Rough figures, taken from calculations and perturbed at random.

In the approximate r²SCAN description of a C-for-P substitution complexed with a Mg-for-In substitution in InP, the E_bind for C(P)⁻¹ + Mg(In)⁻¹ ⇌ (C(P)–Mg(In))⁻² (> 0 is attractive) is -0.60 eV.
Turning to Nb on Mo's site next to Se on S's site in 2H-MoS2 (P63/mmc), the approximate HSE E_bind for EF = Ev + Eg/2 (> 0 is attractive) amounts to -0.10 eV.
The entry for a Sc-for-Hf substitution complexed with a Si-for-Hf substitution in monoclinic HfO2 records the approximate PBE0 E_bind for Sc(Hf)⁻¹ + Si(Hf)⁺¹ ⇌ (Sc(Hf)–Si(Hf))⁰ (> 0 is attractive) as 0.7 eV.
Method: approximate r²SCAN; property: E_bind for F(O)⁻¹ + Li(Be)⁻¹ ⇌ (F(O)–Li(Be))⁻² (> 0 is attractive); structure: a F-for-O substitution complexed with a Li-for-Be substitution in wurtzite BeO (P6_3mc); value: about -0.2 eV.
Based on approximate HSE, the E_bind for n-type limit, EF = Ec (> 0 is attractive) for Al on Hf's site next to La on Hf's site in HfO2 (Pca21) is estimated at about 0.2 eV.
The approximate r²SCAN E_bind for N(B)⁰ + Si(B)⁻¹ ⇌ (N(B)–Si(B))⁻¹ (> 0 is attractive) for a N-on-B antisite defect complexed with a Si-for-B substitution in h-BN (remark: the host may rearrange around N_B–Si_B(-1)) is 1.91 eV.
When a Zr-for-La substitution complexed with an O interstitial in hexagonal La2O3 is treated with approximate HSE, the E_bind for Zr(La)⁺¹ + O(i)⁰ ⇌ (Zr(La)–O(i))⁺¹ (> 0 is attractive) is 0.6 eV.
Approximate HSE predicts the E_bind for EF = Ev + Eg/2 (> 0 is attractive) for a C-for-N substitution complexed with a Mn-for-Ga substitution in GaN to be about 0.6 eV.
In approximate HSE, the E_bind for Al(Zr)⁺¹ + Si(Hf)⁺¹ ⇌ (Al(Zr)–Si(Hf))⁺² (> 0 is attractive) associated with an Al-for-Zr substitution complexed with a Si-for-Hf substitution in HfZrO4 (Pc, ordered arrangement of the alloy atoms) (remark: the host may rearrange around Al_Zr–Si_Hf(+2); the host may rearrange around Al_Zr(+1)) is 0.8 eV.
Approximate HSE | a C-for-O substitution complexed with F at an interstitial site in α-quartz SiO2 (P3_221) (remark: C_O–F_i(-3) can rearrange into a lower defect; C_O–F_i(-3) may not be converged; C_O–F_i can rearrange into a lower defect; F_i can rearrange into a lower defect) | E_bind for C(O)⁻² + F(i)⁻¹ ⇌ (C(O)–F(i))⁻³ (> 0 is attractive) | -0.76 eV
Approximate HSE | S on P's site next to S on P's site in zinc-blende GaP (F-43m) (remark: the host may rearrange around S_P–S_P(0)) | E_bind for n-type limit, EF = Ec (> 0 is attractive) | 0.5 eV
The approximate HSE number for the E_bind for EF = Ev + Eg/2 (> 0 is attractive) of F on O's site next to a vacancy of O in rhombohedral LaAlO3 (R-3c) is about -0.58 eV.
Using approximate r²SCAN, we find that the E_bind for Mg(Ti)⁰ + Na(Sr)⁻¹ ⇌ (Mg(Ti)–Na(Sr))⁻¹ (> 0 is attractive) for a Mg-for-Ti substitution complexed with a Na-for-Sr substitution in tetragonal SrTiO3 (I4/mcm) (remark: sensitive to the host's soft mode; the perfect host can distort, which the reference lacks; the host may rearrange around Mg_Ti–Na_Sr(-1); the host may rearrange around Mg_Ti(0)) is -0.02 eV.
At the approximate r²SCAN level, the E_bind for Ge(Si)⁰ + Ge(Si)⁰ ⇌ (Ge(Si)–Ge(Si))⁰ (> 0 is attractive) for a Ge-for-Si substitution complexed with a Ge-for-Si substitution in 4H-SiC (P6_3mc) is 0.1 eV.
Applied to a Si-for-Al substitution complexed with a Ti-for-Al substitution in α-Al2O3, approximate HSE gives the E_bind for Si(Al)⁰ + Ti(Al)⁻¹ ⇌ (Si(Al)–Ti(Al))⁻¹ (> 0 is attractive) as about 1.26 eV.
